Sc2Pt3GeGa4 (P-4m2) by ML-r2SCAN meta-GGA -> atomisation energy per atom 4.8 eV/atom